This thesis concerns ThUMnMo2O13, which has an ML-estimated formation enthalpy of -2.45 eV/atom.